Task: estimate the ML-r2SCAN with HSE06 band edges result for RuGa in contact with H-terminated diamond (111) (remark: this method failed a lab check).
Answer: electron barrier 4.8 eV

Task: estimate the ML-r2SCAN with HSE06 band edges result for ZrRu on ZnO(000-1) (remark: this method failed a lab check).
Answer: electron barrier 0.2 eV